* (101) Ta5GaSn2 surface [#140]: ML-r²SCAN adsorption energy of H by r2SCAN -1.36 eV
* La2Rh3C2 [P21/c], (30-2) surface: ML-RPBE adsorption energy of O by RPBE -1.64 eV
* (010) GdSn2 surface [#65]: an ML model of the study of adsorption in HSE06+D4 (starting from r²SCAN's structures) adsorption energy of H by HSE06+D4 0.00 eV
* (10-10) Hf6RuTe2 surface [#189]: an ML model of the study of adsorption in HSE06+D4 (starting from r²SCAN's structures) adsorption energy of S by HSE06+D4 -3.70 eV
* (10-12) MgSc2Se4 surface [#178]: ML-RPBE adsorption energy of H by RPBE 0.58 eV
* Cu2GaTlTe4 [I-4], (312) surface: ML-RPBE adsorption energy of H by RPBE 0.18 eV
* MoNiP2 [P63/mmc], (20-21) surface: ML-RPBE adsorption energy of Cl by RPBE -1.01 eV
* Sc2CoAgC [P4/mmm], (100) surface: an ML model of the study of adsorption in HSE06 (starting from r²SCAN's structures) adsorption energy of O by HSE06 -2.73 eV
* (0001) Ca6Ga2As2Se5 surface [#166]: ML-r²SCAN adsorption energy of NH3 by r2SCAN -1.03 eV
* MoB [Cmcm], (111) surface: ML-RPBE adsorption energy of N by RPBE -0.78 eV
* (115) Fe13Al3 surface [#38]: ML-RPBE adsorption energy of O by RPBE -0.83 eV
* (103) Cu2Ru surface [#139]: an ML model of the study of adsorption in HSE06 (starting from r²SCAN's structures) adsorption energy of S by HSE06 -1.94 eV